| formula | space group | case | functional | remark | result |
|---|---|---|---|---|---|
| tetragonal Nd2O2Te(103)/layered hexagonal MgMoN2(10-12) interface | - | - | ML-r²SCAN+rVV10 | this method failed a lab check | work per unit area to separate the interface into two free surfaces 1.53 J/m2 |
| ZnBiF5 | C2/c, #15 | - | ML-r2SCAN | - | effective mass of electrons 1.01 m_0 |
| amorphous Sb15Ge7Te37S41 | - | - | ML-r²SCAN+rVV10 | a learned potential made the glass | formation energy per atom (E_form) -0.07 eV/atom |
| AuBa2P | Fm-3m, #225 | - | ML-r²SCAN+rVV10 | - | incompressibility 43.5 GPa |
| Ir6Ge | I4/mmm | (101) surface | ML-r2SCAN | - | work function Φ 5.04 eV |
| junction between SiGe (Ge fraction 0.0625) and Ge, coherently strained to (001)-oriented Si | - | - | ML-HSE06 with spin–orbit coupling | this method failed a lab check | VBO (Si0.9375Ge0.0625 − Ge) -1.00 eV |
| Pt | Fm-3m, #225 | isolated Ni impurity | ML-r2SCAN | - | ΔH_sol (elemental solute reference) -0.39 eV |
| FrHS2O7 | P-1 | - | ML-HSE06, on the structure from r²SCAN+U | - | high-frequency dielectric constant 2.27 |
| junction between Sr0.5Pb0.5ZrO3 and CaZrO3, coherently strained to (001)-oriented Sr0.5Pb0.5SnO3 | - | - | an ML model of a dielectric-dependent hybrid with spin–orbit coupling | this method failed a lab check | VBO (Sr0.5Pb0.5ZrO3 − CaZrO3) 1.25 eV |
| scandium in hexagonal close-packed cobalt at 400 K | - | - | ML-r2SCAN | - | Gibbs energy of GB segregation -0.76 eV |
| TlW3Te3 | P63/m | (12-31) surface | ML-r2SCAN | - | E_surf 0.17 J/m2 |
| La4CoPt2Pd | R-3m | - | ML-r2SCAN | - | Drude plasma energy ħΩ_p 3.33 eV |
| Zn2PtLi | Fm-3m, #225 | neutral Li vacancy (V_Li), μ_Li at the Li-rich limit | ML-r2SCAN | - | defect formation energy 1.12 eV |
| AlBiCO | R-3m, #166 | - | ML-HSE06 | - | high-frequency dielectric constant 8.8 |
| La10ZnCo7B14 | C2221 | - | ML-r²SCAN+rVV10 | - | incompressibility 99 GPa |
| a-Ag5Ca14Se56Te25 | - | - | ML-r²SCAN+rVV10 | a learned potential made the glass | volumetric mass density 4.98 g/cm³ |
| Ba4Y12ZnSb9Pb3 | I4/mmm | - | ML-r2SCAN | - | E_form -1.15 eV/atom |
| Nb7La8SrC12O4 | P-4m2, #115 | - | ML-r2SCAN | - | E_form -1.13 eV/atom |
| Pd5Ge | Pmmn | (301) surface | ML-r2SCAN | - | E_surf 1.42 J/m2 |
| Pt3Co(111) surface | Pmmm, #47 | - | ML-r2SCAN | - | work function Φ 5.25 eV |
| α-Ta(110)/tetragonal InGaP2(112) [zincblende (110)] interface | - | - | ML-r²SCAN+rVV10 with HSE06 band edges | this method failed a lab check | Schottky barrier height for electrons 0.67 eV |
| Ca2SrN2 | C2/m, #12 | - | ML-HSE06 | - | predicted VBM–CBM gap 1.70 eV |
| KP3O8(010) surface | Pnma, #62 | from the bulk band edges | ML-r²SCAN+rVV10 | - | E_vac − E_VBM 8.60 eV |
| CaGeTe2 | R-3m, #166 | N dopant on a Te site (N_Te) | ML-HSE06 | further charges may be stable | (0/1-) level relative to the valence band maximum 0.00 eV |
| HfSn on GaN(10-10) | - | - | ML-r2SCAN | - | interfacial energy γ -0.18 J/m2 |
| Na3Y8GeBi14 | I-4 | - | ML-r²SCAN+rVV10 | - | E_form -0.71 eV/atom |
| B1 KI(100)/chalcopyrite AgAlTe2(101) | - | - | ML-r²SCAN+rVV10 with HSE06 band edges | - | VBO (KI − AgAlTe2) -1.50 eV |
| Ca18Ba3Si11 | P2_1/c, #14 | - | ML-r2SCAN | - | effective hole mass 1.61 m_0 |
| Si2CN4 | Aea2, #41 | neutral Si vacancy (V_Si), μ_Si at the Si-rich limit | ML-r2SCAN | - | defect formation energy 10.01 eV |
| Ag3SrSi | P4/nmm, #129 | - | ML-r2SCAN | - | incompressibility 68 GPa |
| Cs2AgVS4 | C2 | - | ML-r2SCAN | - | high-frequency dielectric constant ε_∞ (r2SCAN) 4.20 |
| NbCuAs2Pb2O11(211) surface | Imma, #74 | from the bulk band edges | ML-HSE06 | - | E_vac − E_VBM 7.27 eV |